These calculated values have been blurred a little, so none is exact.

With approximate r2SCAN (VASP, relaxed), the impurity segregation energy from the bulk for an amorphous Ni$_{0.50}$(Si,Ge)0.50 contact on Si$_{0.5}$Ge$_{0.5}$ (sample 3) with In in place of the plane-2 Si atom at site 3 (adjacent to 2 Ni, 2 Ge and 2 Si) is about -0.44 eV.
Method: approximate r2SCAN (Ansatz, on VASP's structure); property: impurity segregation energy from the bulk; structure: the boron dopant replacing germanium at site 6 of plane 1, next to 1 Ti, 1 Ge and 2 Si atoms, in an amorphous Ti$_{0.50}$(Si,Ge)0.50 contact to Si$_{0.5}$Ge$_{0.5}$ (wide sample 6); value: about -0.05 eV.
Here the impurity segregation energy from the bulk for an amorphous Ti$_{0.33}$(Si,Ge)0.67 contact on Si$_{0.5}$Ge$_{0.5}$ (sample 2) with Sn in place of the plane-1 Si atom at site 2 (adjacent to 1 Ti, 2 Ge and 2 Si) is given by approximate HSE06 with spin–orbit coupling as -0.1 eV.
The approximate HSE06 with spin–orbit coupling impurity segregation energy from the bulk for B for Si in plane 2 (site 1, with 1 Ge and 3 Si as neighbours) at a contact of amorphous Ti0.50(Si,Ge)0.50 on Si0.5Ge0.5, sample 13 is about -0.47 eV.
The approximate r2SCAN (VASP, relaxed) impurity segregation energy from the bulk for S at film void site 2 (neighbors Ti ×1, Ge ×2, Si ×2) in a-Ti$_{0.50}$(Si,Ge)0.50/Si$_{0.5}$Ge$_{0.5}$ contact stack sample #5 is about -3.3 eV.
Result for a-Ti$_{0.50}$Si$_{0.50}$/Si interface model 17 with Sb_Si in plane 3 (site 1, 4 Si in the first shell), approximate r2SCAN (VASP, relaxed) level, impurity segregation energy from the bulk: -0.5 eV.
According to approximate r2SCAN (VASP, relaxed, spin orbit: False), the impurity segregation energy from the bulk for indium replacing silicon at site 4 (surrounded by 1 Ti and 4 Si) in atomic plane 2 of sample 7 of an amorphous Ti$_{0.50}$Si$_{0.50}$ contact on silicon equals -1.80 eV.
Question: For a-Pt$_{0.50}$Si$_{0.50}$/Si interface model 2 with P_Si in plane 2 (site 4, 4 Si in the first shell), what is the impurity segregation energy from the bulk in approximate r2SCAN (Ansatz, on VASP's structure, spin orbit: False)? Answer: -0.93 eV.
For the impurity segregation energy from the bulk for a-Pt$_{0.50}$Si$_{0.50}$/Si interface model 1 with Al_Si in plane 1 (site 1, 4 Si in the first shell), the approximate r2SCAN (VASP, relaxed, k points: 4, spin orbit: False) value is -0.79 eV.
Checked the approximate r2SCAN (VASP, relaxed, k points: 4) impurity segregation energy from the bulk for P at film void site 1 (neighbors Ti ×4, Ge ×2, Si ×1) in a-Ti$_{0.62}$(Si,Ge)0.38/Si$_{0.5}$Ge$_{0.5}$ contact stack sample #4 and got -1.20 eV.
In this work, the impurity segregation energy from the bulk for a-Pt$_{0.50}$Si$_{0.50}$/Si interface model 3 with In_Si in plane 2 (site 1, 4 Si in the first shell) at the approximate r2SCAN (VASP, relaxed, spin orbit: False) level is about -0.33 eV.
For a-Ni$_{0.50}$Si$_{0.50}$/Si interface model 1 with B_Si in plane 3 (site 1, 4 Si in the first shell), the impurity segregation energy from the bulk expected from approximate HSE06 with spin–orbit coupling is -0.56 eV.
